{"formula": "β-Al1.5Ga0.5O3/β-Al0.75Ga1.25O3 on β-Sc2O3(010)", "xc": "an ML model of a dielectric-dependent hybrid+SOC", "remark": "this method failed a lab check", "ΔE_c (β-Al0.75Ga1.25O3 relative to β-Al1.5Ga0.5O3) [eV]": -0.68}
{"formula": "orthorhombic neodymium hafnium sulfide Nd2HfS5", "sg": "Pnma", "xc": "ML-r2SCAN", "rigidity modulus [GPa]": 45.6}